Within ML-r²SCAN, a (11-20)-oriented YNb4Ga3O16 surface [R-3, rhombohedral] (from the bulk band edges) is found to have an EA of 3.63 eV.
a (0001)-oriented BaBe2MgSi2O8 surface [P-3, trigonal] (from the bulk band edges) was studied in ML-r²SCAN, where its EA equals -0.51 eV.
Within ML-r2SCAN+rVV10, a (10-1)-oriented SbScSe3 surface [P21/m, monoclinic] (from the bulk band edges) is found to have an EA of 4.43 eV.
Within ML-r²SCAN, the (100) surface of Ca6GeO8 [Fm-3m] (from the bulk band edges) is found to have an EA of 1.34 eV.
The (110) surface of CdZnS2 [I-42d] (from the bulk band edges) was studied in ML-HSE, where its EA equals 4.07 eV.
Within ML-HSE, the (101) surface of Ag2Ce2SeS3 [C2] (from the bulk band edges) is found to have an EA of 3.37 eV.
The (11-20) surface of K4TaNb3O12 [R3] (from the bulk band edges) was studied in ML-HSE, where its EA equals 3.46 eV.
Within ML-HSE, a (010)-oriented Rb2La2CuIr2O11 surface [P21/c, monoclinic] (from the bulk band edges) is found to have an EA of 3.69 eV.
Within ML-r2SCAN+rVV10, a (0001)-oriented Al2VTe4 surface [P-3m1, trigonal] (from the bulk band edges) is found to have an EA of 3.52 eV.
Within ML-HSE, a (130)-oriented CaBiO2Cl surface [Cmcm, orthorhombic] (from the bulk band edges) is found to have an EA of 1.65 eV.
Within ML-HSE, a (101)-oriented MgB2O4 surface [Pnma, orthorhombic] (from the bulk band edges) is found to have an EA of 0.61 eV.
Within ML-HSE, the (20-1) surface of Cs4Re2I3Br3O6 [Pm] (from the bulk band edges) is found to have an EA of 3.62 eV.
Within ML-HSE, a (010)-oriented Ba2AlS4 surface [P-1, triclinic] (from the bulk band edges) is found to have an EA of 2.20 eV.
a (010)-oriented BiAu3S3 surface [P212121, orthorhombic] (from the bulk band edges) was studied in ML-r²SCAN, where its EA equals 4.47 eV.
Within ML-r²SCAN, a (121)-oriented Sr3InP3 surface [Pnma, orthorhombic] (from the bulk band edges) is found to have an EA of 2.10 eV.
The (103) surface of SrCo2Sb2 [I4/mmm] (from the bulk band edges) was studied in ML-r²SCAN, where its EA equals 3.57 eV.